These calculated values have been blurred a little, so none is exact

approximate r²SCAN gives N migration by the interstitial mechanism in YF3 [Pnma] (orthorhombic, charge -3) (remark: r2SCAN's barrier changed by +0.31 eV from the smaller supercell to the larger, so it may not be converged in the cell's size) a migration barrier along [0 0 1] of 1.41 eV.
approximate HSE06 predicts that Sn migration by the interstitial mechanism in Cu2O [Pn-3m] (cuprite, charge +2) has a ΔE_m for 3D migration of 0.43 eV.
approximate r²SCAN gives Ni diffusing interstitially in zincblende InP (q=0) a ΔE_m for 3D migration of 0.56 eV.
approximate r²SCAN predicts that vacancy-assisted diffusion of substitutional Cu on Rh sites in fcc Rh has a ΔE_m for 3D migration of 1.83 eV.
approximate r²SCAN gives Ge diffusing interstitially in wurtzite GaN (q=+2) a 2D migration barrier in the (0 0 1) plane of 0.98 eV.
approximate HSE06 gives Co migration by the interstitial mechanism in WSe2 [P63/mmc] (bulk 2H, charge +1, unpaired electrons: 2) a 2D migration barrier in the (0 0 1) plane of 1.04 eV.
approximate r²SCAN predicts that C migration by the interstitial mechanism in SiO2 [P3221] (α-quartz, charge 0) (remark: The r2SCAN search in 72 sites also met a path whose top is at only about 2.5 eV; The lowest form's or the saddle's largest moves, in the smaller cell and then in HSE06, add up to over 0.8 Å, so HSE06's value is less sure) has a ΔE_m for 3D migration of 3.67 eV.
approximate HSE06 gives vacancy-assisted diffusion of substitutional S on O sites in wurtzite ZnO (q=0) (remark: In r2SCAN, at the highest saddle, a mostly filled level lies 0.18 eV above the host's conduction edge, so with that method's gap the defect may not hold this charge there) a 2D migration barrier in the (0 0 1) plane of 3.09 eV.
approximate HSE06 gives Al diffusing interstitially in zincblende ZnS (q=+1) a ΔE_m for 3D migration of 0.5 eV.
approximate r²SCAN predicts that S migration by the interstitial mechanism in GaSb [F-43m] (zinc-blende, charge 0) (remark: The final single points moved r2SCAN's barrier by -0.23 eV, so it depends on the k-points, or on which electronic state a run finds) has a ΔE_m for 3D migration of 0.71 eV.
approximate r²SCAN gives Ta diffusing interstitially in θ-Al2O3 (q=+5) (remark: r2SCAN's barrier changed by +0.77 eV from the smaller supercell to the larger, so it may not be converged in the cell's size; In r2SCAN a form with the displaced host atom further from the guest, or the host further rearranged, lies up to 0.3 eV below the lowest compact form; The r2SCAN search in 240 sites also met a path whose top is at only about 2.1 eV) a migration barrier along [0 1 0] of 1.91 eV.
approximate r²SCAN predicts that W migration by the interstitial mechanism in Y2O3 [Ia-3] (bixbyite, charge +2, unpaired electrons: 2) has a ΔE_m for 3D migration of 2.61 eV.
approximate r²SCAN predicts that C diffusing interstitially in rhombohedral YOF (q=-2) (remark: At the highest saddle the closed shell isn't the lowest electronic state) has a 2D migration barrier in the (0 0 1) plane of 2.53 eV.
approximate HSE06 predicts that Al diffusing interstitially in orthorhombic Si2N2O (q=+1) has a migration barrier along [0 0 1] of 0.9 eV.
approximate r²SCAN predicts that P migration by the interstitial mechanism in HfO2 [Pca21] (polar orthorhombic, charge +5) has a migration barrier along [0 0 1] of 1.4 eV.
approximate HSE06 gives Pd diffusing interstitially in wurtzite AlN (q=0) a 2D migration barrier in the (0 0 1) plane of 0.65 eV.